Q: What does ML-DFT (r2SCAN) give for Pu5Zn6 (Immm)?
A: The longitudinal sound speed is 3.09 km/s.

Task: estimate the ML-DFT (r2SCAN) result for AuLa2Sn8 (P4/mmm).
Answer: longitudinal sound speed 3.21 km/s